Estimated by a model fitted to DFT

The copper-scandium pair (Cu_i–Sc_Zr) in m-ZrO2 was studied in surrogate HSE, where its association energy (isolated defects minus complex) for neutral pair from neutral constituents equals 4.6 eV.
Within ML-estimated HSE, the nitrogen-lutetium pair (N_O–Lu_Hf) in monoclinic HfO2 is found to have an association energy (isolated defects minus complex) for neutral pair from neutral constituents of 1.63 eV.
Within surrogate HSE, the fluorine-iron pair (F_i–Fe_Al) in alpha-Al2O3 in R-3c, rhombohedral is found to have an association energy (isolated defects minus complex) for neutral pair from neutral constituents of 0.66 eV.